Estimates, from a fitted model

Each compound, then its ML-estimated band-gap energy [electron volts]
InAg1.75Sb4.6Bi1.15Se11: 0.84
GaF3Sc: 3.62
Ag0.6Cu1.4S4SnZn: 1.50
magnesium zinc fluoride (Mg0.5Zn0.5F2): 9.27
La2Ge2S5: 1.99
K2PdBr0.54Cl3.46: 1.79
Sr2CdSO6: 4.84
Na0.8K0.2BSi5O12: 7.42
K2Ga2P2S9: 3.34
HAsS7F6: 3.20
lithium cadmium arsenide (LiCdAs): 0.60
Sn0.9163Pt0.0797O0.976I0.028: 1.81
tetragonal K2.92In0.08NaSn3Se8 (P4/nbm): 2.20
SrNa2GeSe4: 2.72
mercury zinc scandium sulfide (Hg0.2Zn0.8Sc2S4): 1.91
cerium gadolinium indium oxide (Ce0.9Gd0.1In3O6): 2.89
BaCa2As2: 1.86
monoclinic Ge5H3SO (P2_1/c): 1.86
orthorhombic iron europium sulfide (Fe0.96Eu0.04S2) (Pnnm): 1.05
RbCs3Mn2H8: 3.26
tantalum scandium copper selenide (Ta0.69Sc0.31Cu3Se4): 1.95
SrSiCl6: 6.84
potassium rubidium copper chloride (KRb2CuCl6): 1.52
manganese zinc gallium selenide (Mn0.5Zn0.5Ga2Se4): 2.45
cesium mercury telluride (Cs2Hg3Te4): 1.82
Ba8Sc3Ta3Sn2O24: 4.39
TlSb0.97Ru0.03O3: 2.78
Bi10.8P1.2GeO20: 3.38
tin zirconium titanium selenide (SnZr0.56Ti0.44Se3): 0.77
GdZrSbO6: 4.39
K0.95Tl0.05LaSiSe4: 2.80
rhombohedral Bi3.4Sb0.6S3 (R-3m): 0.53